- amorphous Y51As49 oxide: ML-r2SCAN+rVV10 (remark: a learned potential made the glass) dens. 4.86 g cm⁻³
- Ti8Zn6Co3Sn4 (space group P4mm): ML-r2SCAN+rVV10 predicted band gap Eg 0.00 eV
- film of TiAl2 on diamond(111): ML-DFT (r2SCAN) interfacial energy 2.89 J m-2
- Cs2TlRhF6 (space group Fm-3m, #225): ML-hybrid DFT (HSE06) optical permittivity ε_opt 2.71
- nickel sulfate(110) slab (space group Pnma, #62): ML-DFT (r2SCAN) E_surf 0.65 J m-2
- strontium fluoride(111) slab (space group Fd-3m, #227): ML-r2SCAN+rVV10 E_surf 0.50 J m-2
- phosphorus (space group Cmce, #64), dilute substitutional B impurity (B(P)): ML-r2SCAN+rVV10 enthalpy of dissolution of the solute from its elemental form 0.88 eV
- YC3N5 (space group Pmmn, #59): ML-DFT (r2SCAN) optical permittivity ε_opt 3.79
- ZrMoNi14 (space group P4/mmm, #123): ML-DFT (r2SCAN) ΔHf -0.06 eV atom⁻¹
- film of AgZn on GaN(000-1): ML-r2SCAN with HSE06 band edges (remark: this method failed a lab check) n-SBH 1.95 eV
- amorphous Ta56Ba22La12Si10 oxide: ML-DFT (r2SCAN) (remark: a learned potential made the glass) εs 15.7
- CoGaRu (space group Pnma, #62): ML-DFT (r2SCAN) ΔHf -0.05 eV atom⁻¹
- LiCuMn5Te8 (space group P3m1, #156): ML-DFT (r2SCAN) modulus of rigidity 12.9 GPa
- non-crystalline Te-Ge-P (40 at.% Ge and 3 at.% P, balance Te): ML-r2SCAN with HSE06's shift (remark: a learned potential made the glass; this method failed a lab check) predicted Tauc gap energy ET 0.39 eV
- Fr2MgF4 (space group I4/mmm, #139): ML-r2SCAN+U hole eff. mass 5.8 m_0
- La2AgSb3O11 (space group Pn-3, #201): ML-r2SCAN+U conduction-band effective mass 0.36 m_0
- MgGa2SnN4 (space group I-4, #82): ML-r2SCANh static dielectric constant 9.5
- ThMn4Al8 (space group I4/mmm, #139): ML-DFT (r2SCAN) bulk elastic modulus 96 GPa
- KAgMoO2F4 (space group P4/nmm), (001) surface, from the bulk band edges: ML-DFT (r2SCAN) IP 6.51 eV
- K4InHg3F12 (space group Im-3m, #229): ML-hybrid DFT (HSE06) predicted band gap Eg 0.00 eV
- Ba2Hf5Ga2C4(105) slab (space group Immm, #71): an ML model of the study of adsorption in HSE06 (starting from r2SCAN's structures) adsorption energy E_ads of F at the HSE06 level -2.82 eV
- InxGa1−xAs (x = 0.5625)/InxAl1−xAs (x = 0.5) heterojunction, (001) orientation, at the in-plane lattice constant of In0.875Ga0.125As: ML-HSE06 + spin-orbit coupling (remark: this method failed a lab check) conduction band lineup (In0.5Al0.5As measured from In0.5625Ga0.4375As) 0.55 eV
- Ca3Ga5Fe3Ir3C10 (space group P3m1, #156): ML-DFT (r2SCAN) predicted band gap Eg 0.00 eV
- La5Ag2Bi(110) slab (space group I4/mcm, #140): ML-DFT (r2SCAN) electron work function 2.88 eV